Estimated by a model fitted to DFT

compound & space group & case & theory & result \\
\hline
zinc-blende GaAs & F-43m & Cu on Ga's site next to interstitial N & ML-predicted HSE06 & binding energy (Cu$_{Ga}^{-}$ + N$_{i}^{+}$ ⇌ (Cu$_{Ga}$–N$_{i}$)$^{0}$, energy released on pairing) 0.86 eV \\
Al1 N1 & - & Ga$_{Al}$–W$_{Al}$ & estimated HSE06 & binding energy (neutral defects, energy released on pairing) -0.02 eV \\
monoclinic HfO2 & P21/c & In on Hf's site next to K on Hf's site & ML-predicted HSE06 & binding energy (Fermi level in the middle of the gap, energy released on pairing) -0.39 eV \\
ceria (CeO2) & Fm-3m & interstitial Ce next to interstitial F & ML-predicted HSE06 & binding energy (Ce$_{i}^{+}$ + F$_{i}^{-}$ ⇌ (Ce$_{i}$–F$_{i}$)$^{0}$, energy released on pairing) 0.61 eV \\
3C-SiC & F-43m & B on C's site next to interstitial Mn & ML-HSE06 & binding energy (B$_{C}^{-}$ + Mn$_{i}^{+}$ ⇌ (B$_{C}$–Mn$_{i}$)$^{0}$, energy released on pairing) 1.28 eV \\
α-quartz SiO2 & P3221 & S on O's site next to Sc on Si's site & estimated HSE06 & binding energy (neutral defects, energy released on pairing) 2.2 eV \\
diamond cubic Si & Fd-3m & Cd on Si's site next to Pd on Si's site & surrogate HSE06 & binding energy (Cd$_{Si}^{0}$ + Pd$_{Si}^{+}$ ⇌ (Cd$_{Si}$–Pd$_{Si}$)$^{+}$, energy released on pairing) 1.53 eV \\
wurtzite GaN & P63mc & Ag on Ga's site next to P on N's site & ML-predicted HSE06 & binding energy (Ag$_{Ga}^{2-}$ + P$_{N}^{0}$ ⇌ (Ag$_{Ga}$–P$_{N}$)$^{2-}$, energy released on pairing) 0.15 eV \\
hexagonal BN & - & C$_{N}$–Si$_{B}$ & ML-estimated HSE06 & binding energy (C$_{N}^{0}$ + Si$_{B}^{+}$ ⇌ (C$_{N}$–Si$_{B}$)$^{+}$, energy released on pairing) 0.16 eV \\
Al1 As1 & - & P$_{As}$–S$_{As}$ & ML-HSE06 & binding energy (Fermi level in the middle of the gap, energy released on pairing) 0.01 eV \\
alpha-Al$_2$O$_3$ & #167 & Mo$_{Al}$–Si$_{Al}$ & estimated HSE06 & binding energy (Mo$_{Al}^{2-}$ + Si$_{Al}^{2-}$ ⇌ (Mo$_{Al}$–Si$_{Al}$)$^{4-}$, energy released on pairing) 0.54 eV \\
O1 Zn1 & - & Cu$_{Zn}$–Co$_{i}$ & ML-estimated HSE06 & binding energy (Fermi level at the valence band maximum, energy released on pairing) 0.23 eV \\
α-SnO & - & C$_{O}$–Y$_{Sn}$ & surrogate HSE06 & binding energy (C$_{O}^{0}$ + Y$_{Sn}^{+}$ ⇌ (C$_{O}$–Y$_{Sn}$)$^{+}$, energy released on pairing) 0.07 eV \\
bixbyite In$_2$O$_3$ & #206 & complex formed by a vacancy on the In sublattice and a vanadium interstitial & surrogate HSE06 & binding energy (V$_{In}^{0}$ + vanadium$_{i}^{3+}$ ⇌ (V$_{In}$–vanadium$_{i}$)$^{3+}$, energy released on pairing) 2.03 eV \\
monoclinic ZrO2 & P21/c & Ag on Zr's site next to Si on O's site & estimated HSE06 & binding energy (Ag$_{Zr}^{3-}$ + Si$_{O}^{4+}$ ⇌ (Ag$_{Zr}$–Si$_{O}$)$^{+}$, energy released on pairing) 4.3 eV \\
rutile SnO$_2$ & #136 & Ca$_{Sn}$–N$_{O}$ & ML-HSE06 & binding energy (Ca$_{Sn}^{2-}$ + N$_{O}^{0}$ ⇌ (Ca$_{Sn}$–N$_{O}$)$^{2-}$, energy released on pairing) -0.14 eV \\
C & #227 & Se$_{C}$–Ni$_{i}$ & ML-predicted HSE06 & binding energy (Se$_{C}^{+}$ + Ni$_{i}^{0}$ ⇌ (Se$_{C}$–Ni$_{i}$)$^{+}$, energy released on pairing) 1.48 eV \\
argutite (GeO$_2$) & - & As$_{Ge}$–S$_{O}$ & ML-estimated HSE06 & binding energy (Fermi level at the conduction band minimum, energy released on pairing) 0.54 eV \\
Ge & - & N$_{Ge}$–Na$_{i}$ & surrogate HSE06 & binding energy (N$_{Ge}^{-}$ + Na$_{i}^{+}$ ⇌ (N$_{Ge}$–Na$_{i}$)$^{0}$, energy released on pairing) 0.91 eV \\
Ga1 In1 O4 Zn1 & #10 & Sr$_{Ga}$–Y$_{Zn}$, ordered alloy phase & ML-estimated HSE06 & binding energy (Sr$_{Ga}^{+}$ + Y$_{Zn}^{+}$ ⇌ (Sr$_{Ga}$–Y$_{Zn}$)$^{2+}$, energy released on pairing) -0.1 eV \\
2H-WS$_2$ & #194 & Co$_{i}$–H$_{i}$ & ML-HSE06 & binding energy (Co$_{i}^{+}$ + H$_{i}^{-}$ ⇌ (Co$_{i}$–H$_{i}$)$^{0}$, energy released on pairing) 1.2 eV \\
cubic Sc2O3 & Ia-3 & Mn on Sc's site next to Si on Sc's site & estimated HSE06 & binding energy (neutral defects, energy released on pairing) 2.78 eV \\
β-Si$_3$N$_4$ & - & Li$_{Si}$–Na$_{i}$ & ML-HSE06 & binding energy (Li$_{Si}^{2-}$ + Na$_{i}^{+}$ ⇌ (Li$_{Si}$–Na$_{i}$)$^{-}$, energy released on pairing) 2.16 eV \\
zinc-blende ZnS & #216 & N$_{S}$–Zr$_{Zn}$ & ML-predicted HSE06 & binding energy (neutral defects, energy released on pairing) 2.98 eV \\